# A fitted model's guesses for possibly hypothetical materials

Crystal  Symmetry  Theory  Formation energy [eV per atom]
AuNiSb4  Ibam  ML-r2SCAN  -0.05